At the ML-r2SCAN level, La9Cu2Si2NiGe6 (space group I4mm) shows a bulk modulus K of 66 GPa.
At the ML-HSE06 level, Bi2 Ge1 O4(010) surface (space group No. 40) (from the bulk band edges) shows a valence band maximum below the vacuum level of 5.07 eV.